Estimates, from a fitted model

Each compound, then its ML-estimated formation enthalpy per atom [eV/atom]
CoH2 | 0.03
SbF5 | -2.26
YbP2 | -1.07
orthorhombic ZnH2Cl2O (Pnma) | -1.25
Na8CeO6 | -2.01
Sr3Al2Se6 | -1.76
cubic Sn3Ru (Pm-3m) | -0.18
Fm-3m CeC | -0.48
K6CdSe2S3O14 | -1.83
SiMo2O6 | -2.36
Mo3S8 | -0.68
CeAl4 | -0.39
TlTe4 | -0.08
LaFeSe3 | -1.35
TcS2F12 | -1.86
SnNi2Pt | -0.36
Rb4CuCl6 | -1.85
P21/c CoSb4O11 | -1.55
Li6BeFe2F14 | -3.04
Hf0.31Ti0.69Se2 | -1.28
Ba4TaCoS8 | -1.83
TbH3 | -0.63
ordered Si0.5Ge0.5O2 | -2.56
Dy2Au5F21 | -1.98